the HfRh/CdTe(001) metal-semiconductor junction was studied in ML-r²SCAN with HSE06 band edges (remark: this method failed a lab check), where its barrier height Φ_Bn equals 0.33 eV.